At the ML-r2SCAN+rVV10 and r2SCAN level, F₂S₂W in Cmcm shows a binding energy of the electron polaron of 54 meV.
At the ML-r2SCAN + SOC level, CuO₅TeTi in Pna2₁ shows a spin-splitting strength α in the conduction band of 0.0936 eV Å.
At the ML-r2SCAN+rVV10 shifted to the HSE06 gap level, AgBTeS in I212121 shows a birefringence value (Δn) at λ = 589 nm of 0.209.
According to ML-DFT (r2SCAN), LaZn2Ga6 in P6/mmm has a real part of the dielectric function at 633 nm of -24.1.
According to ML-r2SCAN + SOC, C₁₄H₁₂F₂CdO₆ in P2₁/c has a SOC-corrected r2SCAN band gap of 3.53 eV.
At the ML-DFT (r2SCAN) level, Mg₃Fe₃Sn₇ intermetallic in P6₃cm shows an imaginary dielectric function ε_2 (interband only) at 2 eV of 29.0.
At the ML-DFT (r2SCAN) level, the vanadium hafnium gallium silicide VHfGaSi in P3̄m1 shows a Poisson's ratio σ of 0.239.
According to ML-hybrid DFT (HSE06), the lithium magnesium bromide Li₂MgBr₄ in I4̄2m has a predicted band gap including spin-orbit coupling of 5.68 eV.
According to ML-r2SCAN+U, BCoLi₄O₅ in Cmcm has a Debye temperature (Θ_D) of 708 K.
According to ML-DFT (r2SCAN), Ca₅MgNi intermetallic in P4/mmm has a −Re(ε)/Im(ε) at a wavelength of 633 nm of 1.25.
According to ML-hybrid DFT (HSE06), F₈Ir₈O₇S in R3̄m has a clamped-ion polarisability of 41.8 Å³ per formula unit.
At the ML-r2SCAN shifted to the HSE06 gap level, the scandium indium vanadium oxide ScInV₂O₈ in I4̄m2 shows a long-wavelength birefringence of 0.181.